| compound | symmetry | functional | result |
|---|---|---|---|
| LiLuMgN2 | P3m1, trigonal | ML-r2SCAN, quasi-harmonic to first order | r²SCAN orientation-averaged coefficient of linear thermal expansion at 300 K 10.4 10⁻⁶/K |
| BaEu2O4 | Pnma, orthorhombic | ML-DFT (r2SCAN) | average linear thermal expansion coefficient at 300 K 10.9 10⁻⁶/K |
| Y2Fe23CoSi4B4 | Immm | ML-r2SCAN, quasi-harmonic to first order | r²SCAN orientation-averaged coefficient of linear thermal expansion at 300 K 9.9 10⁻⁶/K |
| Ru2MnSi | Fm-3m, cubic | ML-r2SCAN, quasi-harmonic to first order | r²SCAN orientation-averaged coefficient of linear thermal expansion at 300 K 7.4 10⁻⁶/K |
| Rb3AsTeS3 | Pnma, orthorhombic | ML-DFT (r2SCAN) | average linear thermal expansion coefficient at 300 K 31.9 10⁻⁶/K |
| YTaMn3Co | P213, cubic | ML-r2SCAN, quasi-harmonic to first order | r²SCAN orientation-averaged coefficient of linear thermal expansion at 300 K 10.9 10⁻⁶/K |
| CoNi2Sb6 | P-31m | ML-DFT (r2SCAN) | average linear thermal expansion coefficient at 300 K 11.0 10⁻⁶/K |
| IrPdSi | Pnma, orthorhombic | ML-r2SCAN, quasi-harmonic to first order | r²SCAN orientation-averaged coefficient of linear thermal expansion at 300 K 8.6 10⁻⁶/K |
| AuAl(BO3)2 | R-3 | ML-r2SCAN, quasi-harmonic to first order | r²SCAN orientation-averaged coefficient of linear thermal expansion at 300 K 5.6 10⁻⁶/K |
| CaHf2Ag3Pt12 | I-4m2, tetragonal | ML-r2SCAN, quasi-harmonic to first order | r²SCAN orientation-averaged coefficient of linear thermal expansion at 300 K 9.9 10⁻⁶/K |
| LiScMnS3 | R-3m, rhombohedral | ML-r2SCAN+rVV10, quasi-harmonic to first order | r²SCAN orientation-averaged coefficient of linear thermal expansion at 300 K 18.5 10⁻⁶/K |
| MnNi2O4 | Fd-3m, cubic | ML-r2SCAN+U | average linear thermal expansion coefficient at 300 K 5.7 10⁻⁶/K |
| PdHf8Si4Te8 | R-3m, rhombohedral | ML-r2SCAN, quasi-harmonic to first order | r²SCAN orientation-averaged coefficient of linear thermal expansion at 300 K 11.1 10⁻⁶/K |
| Y2Ni3Ga | R-3m, rhombohedral | ML-r2SCAN, quasi-harmonic to first order | r²SCAN orientation-averaged coefficient of linear thermal expansion at 300 K 13.6 10⁻⁶/K |
| NaHfO(AsO4) | Pna21, orthorhombic | ML-r2SCAN, quasi-harmonic to first order | r²SCAN orientation-averaged coefficient of linear thermal expansion at 300 K 8.6 10⁻⁶/K |
| Y2BiSb | I41/amd | ML-r2SCAN+rVV10 | average linear thermal expansion coefficient at 300 K 10.1 10⁻⁶/K |
| Fe2AlPb2 | Cmmm, orthorhombic | ML-DFT (r2SCAN) | average linear thermal expansion coefficient at 300 K 18.3 10⁻⁶/K |
| Ba4Li2IClO12 | Fm-3m | ML-r2SCAN, quasi-harmonic to first order | r²SCAN orientation-averaged coefficient of linear thermal expansion at 300 K 22.0 10⁻⁶/K |
| OsBeGe | P4/nmm, tetragonal | ML-r2SCAN, quasi-harmonic to first order | r²SCAN orientation-averaged coefficient of linear thermal expansion at 300 K 7.3 10⁻⁶/K |
| Fe2Si | Pnma, orthorhombic | ML-r2SCAN, quasi-harmonic to first order | r²SCAN orientation-averaged coefficient of linear thermal expansion at 300 K 11.2 10⁻⁶/K |
| Sr3In2P4 | Pnnm, orthorhombic | ML-r2SCAN, quasi-harmonic to first order | r²SCAN orientation-averaged coefficient of linear thermal expansion at 300 K 12.2 10⁻⁶/K |
| Zr5AlSn2 | I4/mcm, tetragonal | ML-DFT (r2SCAN) | average linear thermal expansion coefficient at 300 K 8.3 10⁻⁶/K |
| Sr2PtO4 | Pnma, orthorhombic | ML-r2SCAN, quasi-harmonic to first order | r²SCAN orientation-averaged coefficient of linear thermal expansion at 300 K 9.2 10⁻⁶/K |
| PtZnGe | Pnma, orthorhombic | ML-DFT (r2SCAN) | average linear thermal expansion coefficient at 300 K 14.1 10⁻⁶/K |